Neural-network predictions for real and hypothetical materials (not simulated directly)

We ran ML-r2SCAN on MnSb3 in Pnma and found that its mean linear thermal expansion at 300 K is 16.5 ppm/K.